Output of a DFT surrogate for known or invented materials (not first-principles results):

Calculations on Ra₂GeO₄ (P2₁/c) with ML-r2SCAN meta-GGA yield an elastic shear modulus of 29.2 GPa.
Calculations on TiHfAlON glass (18.1 at.% Ti, 13.1 at.% Hf, 4.3 at.% Al, 56.2 at.% O and 8.4 at.% N) with ML-r2SCAN+rVV10 (remark: a learned potential made the glass) yield a ΔE_form of -3.20 eV atom⁻¹.
With ML-r2SCAN+rVV10, we obtain for SiB₁.₂₀₈C₀.₉₁₇N₁.₀₄₂ glass (2.470 g/cm3) (remark: a learned potential made the glass) a Young's modulus of elasticity of 221 GPa.
Calculations on MgSe0.8125Te0.1875/InAs0.625P0.375 on GaAs(001) with ML-HSE06 + SOC (remark: this method failed a lab check) yield a valence band offset of MgSe₀.₈₁₂₅Te₀.₁₈₇₅ with respect to InAs₀.₆₂₅P₀.₃₇₅ of -1.17 eV.